Crystal  Space group  Functional  Remark  Result
ZnO–In₀.₀₆₂₅Al₀.₆₈₇₅Ga₀.₂₅N heterointerface grown on GaN(0001)  -  ML-HSE06 + SOC  this method failed a lab check  hole barrier from ZnO into In₀.₀₆₂₅Al₀.₆₈₇₅Ga₀.₂₅N 0.47 eV
MgFe₂As₂(111̄)  P2/c  ML-r²SCAN  -  electron work function 4.36 eV